Rough figures, taken from calculations and perturbed at random

1. diamond cubic elemental silicon (Fd-3m, no. 227), substitutional P dopant next to interstitial C: approximate HSE06 hybrid DFT E_bind (positive = bound) for P(Si) (q = +1) + C(i) (q = -1) + e⁻ ⇌ (P(Si)–C(i)) (q = -1) 1.8 eV
2. 4H-carborundum, P replacing C next to a C-site vacancy: approximate HSE06 hybrid DFT E_bind (positive = bound) for neutral defects 1.85 eV
3. wurtzite gallium(III) nitride, Fe replacing Ga next to interstitial Li: approximate HSE06 hybrid DFT E(0/+) - E_VBM 1.9 eV
4. zinc-blende ZnTe, Zn-vacancy-assisted migration of Zn-site Sn, q = 0: approximate HSE06 hybrid DFT migration barrier in all three dimensions 1.05 eV
5. θ-aluminium oxide, O-vacancy-assisted migration of O-site F, q = +3: approximate r2SCAN meta-GGA (remark: The guest and the vacancy have formal charges of one sign, so they may repel, and be kept together only by the definition) migration barrier along [0 1 0] 1.99 eV
6. low quartz (silicon dioxide), Hf replacing Si next to the O self-interstitial: approximate HSE06 hybrid DFT (remark: Hf_Si–O_i(+1) is lower with its parts further apart) E(+/2+) - E_VBM 1.4 eV
7. HfZrO4 (hafnium zirconate) (Pc, no. 7), La replacing Zr next to Si replacing Hf, an ordered alloy: approximate HSE06 hybrid DFT E(-/0) - E_VBM 1.21 eV
8. HfO2 (hafnium dioxide) (Pca2_1, no. 29), C replacing O next to Sr replacing Hf: approximate HSE06 hybrid DFT (remark: C_O–Sr_Hf(+4) has rearranged away from the named sites; C_O–Sr_Hf(+4) may not be converged) E(+/4+) - E_VBM 2.85 eV
9. monoclinic ZrO2 (P21/c), Nb on Zr's site next to Si on Zr's site: approximate HSE06 hybrid DFT E(0/+) - E_VBM 3.48 eV
10. wurtzite BeO (P63mc), F on O's site next to a vacancy of Be: approximate HSE06 hybrid DFT E(+/2+) - E_VBM 0.77 eV
11. 2H-molybdenum(IV) sulfide, Cl replacing S next to interstitial H: approximate HSE06 hybrid DFT E(-/0) - E_VBM 1.54 eV
12. zinc-blende gallium(III) phosphide (F-43m, no. 216), Mg replacing Ga next to a P-site vacancy: approximate HSE06 hybrid DFT (remark: v_P can rearrange into a lower defect) E_bind (positive = bound) for EF at the VBM 1.22 eV